Neural-network predictions for materials that may not exist (not calculations)

ML-r2SCAN+rVV10 run on monoclinic TlGeCl3 (P21/m) finished: bulk modulus = 16.0 GPa
ML-r2SCAN+rVV10 run on amorphous Zr51Y27O13Na9 oxide (remark: a learned potential made the glass) finished: density = 5.19 g/cm³
ML-r2SCAN+rVV10 run on melt-quenched amorphous (HfO2)0.593(Ta2O5)0.099(TiO2)0.187(ZrO2)0.121 (remark: a learned potential made the glass) finished: density = 7.92 g/cm³
ML-r2SCAN with HSE06's shift run on melt-quenched amorphous Al0.69Ga0.26Ba0.05O0.949N0.351 (remark: a learned potential made the glass; this method failed a lab check) finished: estimated Tauc gap = 3.98 eV
ML-PBEsol run on monoclinic Mn3Ti3Te3S7 (C2/m) finished: formation energy = -0.83 eV/atom
ML-r2SCAN run on rhombohedral Ga35Zn23Al2PrBa14 (R3m) finished: plasma frequency = 2.55 eV
ML-r2SCAN run on orthorhombic Ta3SiN3O11 (Pccn) finished: estimated band gap = 2.37 eV
ML-r2SCAN+U run on monoclinic In2Cu2Y4Sr2O13 (C2/c) finished: mean electron effective mass = 7.7 m_e
ML-r2SCAN with hybrid band edges run on a-Si0.9Ca0.1O1.9/4H-SiC (remark: a learned potential made the glass; this method failed a lab check) finished: electron barrier = 2.85 eV
ML-r2SCAN run on Nb, single rhodium impurity atom finished: heat of solution from its element = -1.41 eV
ML-r2SCAN+rVV10 run on P-3m1 La2O3(0001) on Cmc21 Bi2SiO5(100) (remark: this method failed a lab check) finished: work of separation = 1.59 J/m²
ML-r2SCAN run on MnLa/a-Al2O3 interface (remark: a learned potential made the glass; this method failed a lab check) finished: effective work function = 3.36 eV
ML-r2SCAN+rVV10 run on amorphous gallium silicon indium phosphorus oxide (Si/(Ga+Si+In+P) = 0.28, In/(Ga+Si+In+P) = 0.2, P/(Ga+Si+In+P) = 0.15) (remark: a learned potential made the glass) finished: density = 4.08 g/cm³
ML-r2SCAN with HSE06 band edges run on RuSb/AlN(000-1) Schottky contact (remark: this method failed a lab check) finished: electron barrier = 3.33 eV
ML-RPBE run on cubic BiLu4Sb3 (110) (Pm-3m) finished: adsorption energy of O by RPBE = -1.24 eV
ML-r2SCAN+rVV10 run on melt-quenched amorphous (Ta2O5)0.87(Sc2O3)0.08(Al2O3)0.05 (remark: a learned potential made the glass) finished: Young's modulus = 93 GPa
ML-HSE06 + spin-orbit coupling run on AlSb/AlAs0.125Sb0.875 on InSb(110) (remark: this method failed a lab check) finished: electron barrier from the first layer into the second = -0.15 eV
ML-r2SCAN with HSE06 band edges run on TiB/α-Ga2O3(0001) Schottky contact (remark: this method failed a lab check) finished: electron barrier = -0.14 eV
ML-DD-RSH-CAM run on cubic Zn3Ca3Te2O12 (Ia-3d), N substituting for O (N_O) (remark: further charges may be stable) finished: transition level above valence band (0/-1) = 4.10 eV
ML-r2SCAN+rVV10 with HSE06 band edges run on Pm-3m Pd3Sn(100) on Cmcm InBr(010) (remark: this method failed a lab check) finished: electron barrier = 0.74 eV
ML-r2SCAN+rVV10 with HSE06 band edges run on Mg(0001)/rhombohedral Ga2O3(0001) contact (remark: this method failed a lab check) finished: electron barrier = 0.30 eV
ML-r2SCAN with HSE06 band edges run on Mg2La/Cd2SeTe(001) Schottky contact (remark: this method failed a lab check) finished: electron barrier = -0.35 eV
ML-r2SCAN+U+rVV10 run on trigonal ScHfCl6 (P-31c) finished: mean electron effective mass = 7.1 m_e
ML-r2SCAN+rVV10 with HSE06 band edges run on TiAl(101) on ScPO4(100) (zircon structure) finished: electron barrier = 1.76 eV